Values estimated by a neural network for known or invented materials

[ML-r²SCAN+rVV10 with HSE06 band edges] TeO2 (100) [P41212]/SiO2 (101) [P41212]: barrier height for holes going from TeO2 to SiO2 = 2.10 eV
[ML-DFT-r2SCAN] silver scandium aluminum oxide (Ag8ScAl7O16) (space group P1): formation enthalpy = -2.10 eV per atom
[ML-DFT-r2SCAN] Si22.9Ca7.4Al6.6O63.1 glass (remark: a learned potential made the glass): static relative permittivity = 6.21
[ML-r²SCAN+rVV10] TmPdP (space group Pnma), (121) surface: surface energy γ = 1.54 J/m²
[ML-DFT-r2SCAN] Ca2AgWO6 (space group P21/c), (11-1) surface: surface energy γ = 0.84 J/m²
[ML-DFT-r2SCAN] Ti3Sb on a GaN (10-10) substrate: energy per unit interface area = -0.64 J/m²
[ML-DFT-r2SCAN] Ba4Ca(CN2)4F2(100) (space group P21/c): valence band maximum below the vacuum level = 5.37 eV
[ML-HSE06 + SOC] In0.1875Ga0.8125As0.0625Sb0.9375/InAs on GaSb(110) (remark: this method failed a lab check): barrier height for holes going from In0.1875Ga0.8125As0.0625Sb0.9375 to InAs = 0.64 eV
[ML-DFT-HSE06] C2F6 (space group C2/m), F on C's site (remark: further charges may be stable): (+/0) level relative to the valence band maximum = 2.26 eV
[ML-DFT-HSE06] GaAlGe5O13(011) (space group P-1), from the bulk band edges: valence band maximum below the vacuum level = 9.32 eV
[ML-DFT-r2SCAN] fcc Cu, dilute La solute: impurity solution energy relative to its pure element = 2.32 eV
[an ML model of the study of adsorption in HSE06 (starting from r²SCAN's structures)] TaSi8Ni3Ir3Pd(107) (space group I4mm): ΔE_ads(OH) at the HSE06 level = -1.35 eV
[ML-r²SCAN+rVV10] Al20.5Si19.3Ti2.1O27.3N30.8 glass (remark: a learned potential made the glass): density = 3.06 g/cm3
[ML-rev-vdW-DF2] Sn3SbTe4Se2S(20-1) (space group C2/m): surface energy γ = 0.22 J/m²
[ML-DFT-HSE06] CaMo2O4 (space group Fd-3m): optical permittivity ε_opt = 4.47
[ML-DFT-r2SCAN] ZnSc4N2S (space group P-6m2): bulk elastic modulus = 120 GPa